Machine-learning estimates, not calculations

Task: estimate the ML-estimated hybrid DFT (HSE06) result for the ruthenium-carbon pair (Ru_{Si}–C_{i}) in 4H-SiC.
Answer: binding energy (Fermi level at the conduction band minimum, positive if bound) 1.62 eV

Task: estimate the ML-predicted hybrid DFT (HSE06) result for Cd on Zr's site next to Mg on Zr's site in monoclinic ZrO2 in P21/c (remark: shallow levels aren't counted).
Answer: (0/1-) charge transition level above the VBM 1.09 eV

Task: estimate the estimated hybrid DFT (HSE06) result for the fluorine-iodine pair (F_{N}–I_{N}) in Si2N2O in Cmc21, No. 36.
Answer: binding energy (Fermi level at the valence band maximum, positive if bound) -1.43 eV

Task: estimate the ML-estimated hybrid DFT (HSE06) result for the bromine-niobium pair (Br_{O}–Nb_{Ti}) in anatase (TiO2).
Answer: binding energy (Fermi level at the host's own trapped hole's level, positive if bound) -0.41 eV

Q: What does ML-estimated hybrid DFT (HSE06) give for the molybdenum-cobalt pair (Mo_{Si}–Co_{i}) in zircon-type HfSiO4 (remark: shallow levels aren't counted)?
A: The (5+/4+) charge transition level above the VBM is 0.29 eV.

Q: What does estimated hybrid DFT (HSE06) give for the copper-nickel pair (Cu_{Ge}–Ni_{i}) in rutile GeO2 in P42/mnm, No. 136?
A: The binding energy ((Cu_{Ge}-Ni_{i})¹⁻ from Cu_{Ge}²⁻ + Ni_{i}¹⁺, positive if bound) is 2.95 eV.

Q: What does ML-estimated hybrid DFT (HSE06) give for the potassium-phosphorus pair (K_{Hf}–P_{Hf}) in monoclinic HfO2?
A: The binding energy ((K_{Hf}-P_{Hf})¹⁺ from K_{Hf}⁰ + P_{Hf}¹⁺, positive if bound) is 1.61 eV.

Q: What does estimated hybrid DFT (HSE06) give for P on O's site next to interstitial H in cubic Y2O3 in Ia-3?
A: The binding energy ((P_{O}-H_{i})²⁻ from P_{O}¹⁻ + H_{i}¹⁻, positive if bound) is -0.03 eV.

Q: What does surrogate hybrid DFT (HSE06) give for the cobalt-fluorine pair (Co_{i}–F_{i}) in diamond cubic Si (remark: shallow levels aren't counted)?
A: The (2+/0) charge transition level above the VBM is 0.26 eV.

Task: estimate the surrogate hybrid DFT (HSE06) result for the germanium-yttrium pair (Ge_{Zr}–Y_{Zr}) in ordered Hf0.5Zr0.5O2 in Pc, No. 7 (an ordered alloy) (remark: shallow levels aren't counted).
Answer: (1+/0) charge transition level above the VBM 0.58 eV

Q: What does surrogate hybrid DFT (HSE06) give for Te_{i} diffusion in wurtzite GaN (neutral)?
A: The migration barrier is 1.22 eV.

Q: What does ML-predicted hybrid DFT (HSE06) give for the sulfur-yttrium pair (S_{O}–Y_{Cu}) in Cu2O in Pn-3m, No. 224 (remark: shallow levels aren't counted)?
A: The (2+/0) charge transition level above the VBM is 1.36 eV.

Q: What does ML-estimated hybrid DFT (HSE06) give for the niobium-silicon pair (Nb_{La}–Si_{Al}) in rhombohedral LaAlO3 in R-3c, No. 167 (remark: shallow levels aren't counted)?
A: The (0/1-) charge transition level above the VBM is 5.29 eV.

Q: What does surrogate hybrid DFT (HSE06) give for the lanthanum-potassium pair (La_{Zr}–K_{i}) in ZrSiO4 in I41/amd, No. 141 (remark: shallow levels aren't counted)?
A: The (1+/0) charge transition level above the VBM is 0.25 eV.

Task: estimate the ML-hybrid DFT (HSE06) result for Al on Ga's site next to interstitial Cr in zinc-blende GaP in F-43m (remark: shallow levels aren't counted).
Answer: (1+/0) charge transition level above the VBM 1.36 eV

Q: What does estimated hybrid DFT (HSE06) give for the titanium-manganese pair (Ti_{Al}–Mn_{i}) in 2H-AlN (remark: shallow levels aren't counted)?
A: The (0/1-) charge transition level above the VBM is 4.84 eV.

Task: estimate the ML-predicted hybrid DFT (HSE06) result for Co_{i} diffusion in zinc-blende BN (+1 charge state).
Answer: migration barrier 1.63 eV

Q: What does surrogate hybrid DFT (HSE06) give for Fe on Ga's site next to Fe on Ga's site in beta-Ga2O3 in C2/m (remark: shallow levels aren't counted)?
A: The (1+/0) charge transition level above the VBM is 0.67 eV.

Task: estimate the estimated DFT (r2SCAN) result for vacancy-assisted diffusion of substitutional germanium on zinc sites in zinc-blende ZnTe (neutral).
Answer: migration barrier 1.74 eV

Q: What does surrogate hybrid DFT (HSE06) give for the carbon-lithium pair (C_{N}–Li_{Si}) in β-Si3N4 in P63/m, No. 176?
A: The binding energy (Fermi level at the conduction band minimum, positive if bound) is -2.31 eV.

Q: What does ML-predicted hybrid DFT (HSE06) give for S_{i} diffusion in bixbyite Sc2O3 (neutral)?
A: The migration barrier is 1.55 eV.

Q: What does ML-estimated hybrid DFT (HSE06) give for the chlorine-phosphorus pair (Cl_{As}–P_{As}) in zinc-blende AlAs (remark: shallow levels aren't counted)?
A: The (2+/1+) charge transition level above the VBM is 1.31 eV.

Task: estimate the surrogate hybrid DFT (HSE06) result for C on O's site next to Mg on La's site in hexagonal La2O3 in P-3m1 (remark: shallow levels aren't counted).
Answer: (1+/1-) charge transition level above the VBM 3.4 eV

Q: What does ML-hybrid DFT (HSE06) give for the carbon-lutetium pair (C_{O}–Lu_{In}) in bixbyite In2O3 (remark: shallow levels aren't counted)?
A: The (6+/4+) charge transition level above the VBM is 1.43 eV.

Task: estimate the ML-hybrid DFT (HSE06) result for B on Al's site next to a vacancy of O in θ-Al2O3 in C2/m.
Answer: binding energy (Fermi level at the valence band maximum, positive if bound) 0.76 eV

Q: What does surrogate hybrid DFT (HSE06) give for N on O's site next to a vacancy of Si in alpha-quartz SiO2 in P3221 (remark: shallow levels aren't counted)?
A: The (1+/0) charge transition level above the VBM is 2.85 eV.

Task: estimate the surrogate hybrid DFT (HSE06) result for the copper-fluorine pair (Cu_{Ge}–F_{i}) in diamond-cubic Ge.
Answer: binding energy ((Cu_{Ge}-F_{i})²⁻ from Cu_{Ge}¹⁻ + F_{i}¹⁻, positive if bound) 0.38 eV

Q: What does ML-DFT (r2SCAN) give for vacancy-assisted diffusion of substitutional tantalum on platinum sites in fcc Pt?
A: The migration barrier is 1.35 eV.

Q: What does ML-hybrid DFT (HSE06) give for the silicon-titanium pair (Si_{Mo}–Ti_{Mo}) in 2H-MoS2 (remark: shallow levels aren't counted)?
A: The (0/1-) charge transition level below the CBM is 1.38 eV.

Q: What does ML-hybrid DFT (HSE06) give for the gallium-zirconium pair (Ga_{Mg}–Zr_{Mg}) in MgO in Fm-3m, No. 225?
A: The binding energy ((Ga_{Mg}-Zr_{Mg})¹⁻ from Ga_{Mg}¹⁻ + Zr_{Mg}⁰, positive if bound) is 0.58 eV.

Q: What does surrogate hybrid DFT (HSE06) give for the chlorine-silicon pair (Cl_{F}–Si_{Ca}) in fluorite CaF2?
A: The binding energy ((Cl_{F}-Si_{Ca})²⁺ from Cl_{F}⁰ + Si_{Ca}²⁺, positive if bound) is 1.35 eV.

Q: What does surrogate hybrid DFT (HSE06) give for the iron-tantalum pair (Fe_{Cd}–Ta_{Cd}) in zinc-blende CdTe in F-43m, No. 216?
A: The binding energy (neutral pair from neutral constituents, positive if bound) is 0.12 eV.